Crystal, Space group, Functional, Remark, Result
orthorhombic C3 Hf1 Ta2(1 0 3) surface, Immm, ML-r²SCAN+rVV10, -, surface energy γ 2.06 J m-2
Ta5In5Sn10C8N12, P-3m1, ML-r²SCAN+rVV10, -, predicted E_gap 0.00 eV
Ba8Y4MoW3O24, Imma, ML-r²SCAN+U, -, electron band mass 1.20 m_e
a-Ge₀.₁₄Sb₀.₂Se₀.₆₆, -, ML-r²SCAN+rVV10, a learned potential made the glass, density ρ 4.68 g cm⁻³
trigonal Br18 Cs1 Er1 Nb6, P3̄1c, ML-r²SCAN+rVV10, -, effective mass of holes 5.7 m_e
tetragonal B1 Se4 Y5, I4/m, ML-r²SCAN, -, intrinsic resistivity at 300 K 29.4 μΩ·cm
a-Ge₀.₀₈Si₀.₄₁Te₀.₁₈S₀.₃₃, -, ML-r²SCAN with HSE06's shift, a learned potential made the glass; this method failed a lab check, predicted band gap energy by the Tauc method 1.51 eV
tetragonal S1 Sn1 Zr1(0 0 1) surface, P4/nmm, ML-r²SCAN, -, workfunction 4.55 eV
monoclinic Co3 Ir1 Ti5 Zr1(5 1 0) surface, C2/c, ML-r²SCAN, -, r²SCAN ΔE_ads(H) -1.17 eV
cubic Hf1 Pt1 Zn2(1 0 0) surface, Fm3̄m, ML-r²SCAN, -, workfunction 4.21 eV
orthorhombic C2 Mg2 Si1 Sn1 Y4, Cmmm, ML-r²SCAN, -, Drude plasma frequency 1.91 eV
orthorhombic B4 Fe2 Mn1, Immm, "ML-r²SCAN, quasi-harmonic to first order", -, mean linear thermal expansion coefficient at 300 K from r2SCAN 7.8 ppm/°C
rhombohedral Cu1 Pt2 Sn4, R3̄m, ML-r²SCAN, -, compression modulus 108 GPa
AgMg (110) on a MgWO₄ (010) substrate, -, ML-r²SCAN+rVV10 with HSE06 band edges, -, φBn 0.50 eV
1L h-BN/As (011̄2) interface, -, ML-r²SCAN+rVV10, -, rigid work of separation 0.29 J m-2
a-Nb₀.₇₅Bi₀.₂W₀.₀₅O₂.₃₃, -, ML-r²SCAN with HSE06's shift, a learned potential made the glass; this method failed a lab check, predicted band gap energy by the Tauc method 3.96 eV
a-Ga₀.₁₃P₀.₂₉Te₀.₅₈, -, ML-r²SCAN, a learned potential made the glass, static dielectric constant 23.7
amorphous Ti74Al17Fe9, -, ML-r²SCAN, a learned potential made the glass, density ρ 4.55 g cm⁻³
P6̄m2 LiPd (0001) deposited on R3̄m Bi₄Te₃ (101̄1), -, ML-r²SCAN+rVV10 with HSE06 band edges, this method failed a lab check, φBn 0.04 eV
Fm-3m Th(111) on Pnma GeSe(001), -, ML-r²SCAN+rVV10 with HSE06 band edges, this method failed a lab check, φBn 0.72 eV
orthorhombic Ba1 In4 Rh1(3 0 1) surface, Pmma, ML-RPBE, -, C adsorption energy (RPBE) 3.23 eV
triclinic F10 O2 Tb4(0 1 0) surface, P1̄, ML-r²SCAN+rVV10, -, surface energy γ 0.77 J m-2
a-Si₀.₅₄Al₀.₄₆O₁.₇₇, -, an ML model of a learned potential, -, density ρ 2.44 g cm⁻³
monoclinic Ba1 Li1 Lu1 S3, C2/m, ML-r²SCAN, without LO-TO splitting, maximum zone-center phonon frequency (no LO-TO splitting) 369 1/cm